Estimated by a model fitted to DFT

* rutile GeO2, Si_O-Cu_i pair: ML-HSE06 pair binding energy at total charge +1 1.13 eV
* diamond cubic Si (Fd-3m), interstitial Cr atom paired with substitutional Bi on the Si site at nearest-neighbour distance: surrogate HSE06 binding energy of the pair in charge state +1 0.26 eV
* monoclinic HfO2, Be interstitial next to an extra, interstitial C atom: ML-HSE06 binding energy for all-neutral constituents 3.99 eV
* 4H-SiC, nearest-neighbor pair of an extra, interstitial Cl atom and a missing C atom: ML-HSE06 (remark: shallow levels aren't counted) +2/+1 ionization level above the VBM 0.92 eV
* diamond (C), Ti-on-C substitution and one Pd atom in place of a host C atom on neighbouring sites: ML-predicted HSE06 (remark: shallow levels aren't counted) CBM-referenced depth of ε(+2/+1) 4.59 eV
* alpha-GaN, nearest-neighbour pair of a single Mn interstitial and a single Li interstitial: surrogate HSE06 (remark: shallow levels aren't counted) +2/+1 charge-state transition energy above the VBM 1.9 eV
* α-Al2O3, Fe at an Al site next to an In_Al substitution: estimated HSE06 (remark: shallow levels aren't counted) thermodynamic charge transition level (0/-1) from the valence band 4.22 eV
* ZrO2, Sb on interstitial sites in charge state +3, monoclinic: surrogate HSE06 hopping barrier for long-range diffusion 2.37 eV
* bixbyite Y2O3, mobile interstitial S, q = -2: ML-predicted HSE06 hopping barrier for long-range diffusion 1.71 eV
* hexagonal La2O3, Cl at a site normally held by O with Se substituting for O as its nearest neighbour: surrogate HSE06 (remark: shallow levels aren't counted) transition level above valence band (+3/+1) 1.69 eV
* rhombohedral LaAlO3, Ti substituting for La adjacent to In on the La sublattice: estimated HSE06 binding energy (positive if they attract) (Fermi level at the conduction band's bottom) 0.09 eV
* wurtzite AlN (P63mc), substitutional Lu on the Al site immediately neighbouring the Si_Al substitutional defect: ML-predicted HSE06 (remark: shallow levels aren't counted) 0/-1 level, VBM-referenced 5.25 eV